A fitted model's guesses for materials that may not exist (not simulated directly)

Compound & Space group & Functional & Result \\
\hline
hexagonal Ba$_4$Ta$_2$O$_9$(0001) on an orthorhombic PbCl$_2$(100) substrate & - & ML-r2SCAN+rVV10 with HSE06 band edges & VBO (Ba$_4$Ta$_2$O$_9$ relative to PbCl$_2$) 1.54 eV \\
Ag$_3$S & P$\bar{3}$1m, No. 162 & ML-r2SCAN+rVV10 & bulk modulus B 81 GPa \\